Rough figures, taken from calculations and perturbed at random.

The approximate r2SCAN+rVV10 with HSE06 band edges data give the band offset CBM(YOI) − CBM(WSi$_2$N$_4$) for the YOI/WSi$_2$N$_4$ vdW heterojunction as 0.54 eV.
We consider the MoSTe/ZrSe$_2$ vdW heterojunction (remark: unreliable, as it has next to no gap), for which the approximate r2SCAN+rVV10 with HSE06 band edges band offset CBM(MoSTe) − CBM(ZrSe$_2$) is about 1.1 eV.
Checked the approximate r2SCAN+rVV10 with HSE06 band edges band offset CBM(Sb$_2$Te$_2$Se) − CBM(HfS$_2$) for the Sb$_2$Te$_2$Se/HfS$_2$ vdW heterojunction and got about 0.9 eV.
Modelling the Mo$_{0.5}$W$_{0.5}$S$_2$/MoS$_2$ vdW heterojunction with approximate r2SCAN+rVV10 with HSE06 band edges, one finds that the band offset CBM(Mo$_{0.5}$W$_{0.5}$S$_2$) − CBM(MoS$_2$) is 0.7 eV.
The approximate r2SCAN+rVV10 with HSE06 band edges result for the band offset CBM(SnS) − CBM(ZrNI) of SnS on ZrNI is 0.87 eV.
Next is WTe2 on MoS2, where approximate r2SCAN+rVV10 with HSE06 band edges puts the band offset CBM(WTe$_2$) − CBM(MoS$_2$) at about 1.20 eV.
For MoS2 on WSi2N4, the band offset CBM(MoS$_2$) − CBM(WSi$_2$N$_4$) at the approximate r2SCAN+rVV10 with HSE06 band edges level of theory is -0.87 eV.
In the approximate r2SCAN+rVV10 with HSE06 band edges description of BN on In2Se3-tet, the band offset CBM(BN) − CBM(In$_2$Se$_3$-tet) is 2.9 eV.
For the BiOCl/MoSTe vdW heterojunction (remark: unreliable, as it has next to no gap), the approximate r2SCAN+rVV10 with HSE06 band edges band offset CBM(BiOCl) − CBM(MoSTe) is -1.2 eV.
The band offset CBM(MoSi$_2$N$_4$) − CBM(MoSTe) for the MoSi$_2$N$_4$/MoSTe vdW heterojunction, according to approximate r2SCAN+rVV10 with HSE06 band edges, is -0.4 eV.
The entry for the PbO/SiH vdW heterojunction records the approximate r2SCAN+rVV10 with HSE06 band edges band offset CBM(PbO) − CBM(SiH) as 0.75 eV.
Based on approximate r2SCAN+rVV10 with HSE06 band edges, the band offset CBM(CdBr$_2$) − CBM(PtSe$_2$) for the CdBr$_2$/PtSe$_2$ vdW heterojunction is estimated at about 0.65 eV.
